Machine-learning estimates for known or invented materials (not first-principles results)

In2AsTe (P-3m1, #164), neutral indium vacancy, in the indium-rich limit by ML-r²SCAN+rVV10 => formation enthalpy 1.91 eV
gallium arsenide/ZnSSe (75% Se) heterostructure, strained to GaAs (001) by ML-HSE06+SOC (remark: this method failed a lab check) => band offset VBM(GaAs) − VBM(ZnS0.25Se0.75) 0.98 eV
RbMnP (P4/nmm, #129), T = 300 K by ML-r²SCAN => lattice contribution to thermal conductivity in the isotopically pure limit 5.0 W m⁻¹ K⁻¹
SrNi3Pt2PbO10 (Cm, #8) by ML-r²SCAN => estimated band gap Eg 0.53 eV
RbBa2MnO4(OH)4 (P-1, #2) by ML-r²SCAN => shear modulus G 11.4 GPa
a-Mg-Si-O-N (cation ratio Mg:Si = 69:31, N/(N+O) = 0.34) by ML-r²SCAN (remark: a learned potential made the glass) => formation energy E_f -2.22 eV per atom
In0.125Al0.8125Ga0.0625N/Al0.125Ga0.875N on AlN(0001) by ML-HSE06+SOC (remark: this method failed a lab check) => band offset VBM(In0.125Al0.8125Ga0.0625N) − VBM(Al0.125Ga0.875N) -0.38 eV
Ag4Zn3Al (I4/mmm, #139) by ML-r²SCAN => bulk modulus B 107 GPa
CaMnF4 (P4/nbm, #125) by ML-r²SCAN+U => effective mass of electrons 0.59 m_e
Sc3Ta9Al12Rh2 (F-43m) by ML-r²SCAN => estimated band gap Eg 0.00 eV
KNb2O2Cl7 (C2/c, #15) by ML-r²SCAN+U+rVV10 and HSE06 => ε(0) 6.8
Pd(111) on Cu2O(111) (cuprite structure) by ML-r²SCAN+rVV10 with HSE06 band edges => n-type Schottky barrier height 1.14 eV
Sn0.8Dy0.2O1.9 gate dielectric on gallium antimonide by ML-r²SCAN with hybrid band edges (remark: a learned potential made the glass; this method failed a lab check; 4f levels left out) => band offset CBM(Sn0.8Dy0.2O1.9) − CBM(GaSb) -0.48 eV
amorphous Al52Si23Ta19La6 oxide by ML-r²SCAN with HSE06's shift (remark: a learned potential made the glass; this method failed a lab check) => estimated E_Tauc 5.32 eV
olivine-type Ca2SnS4(100) by ML-r²SCAN => VBM depth below vacuum 6.32 eV
C21H19P (P1, #1) by ML-HSE06 => estimated band gap Eg 4.13 eV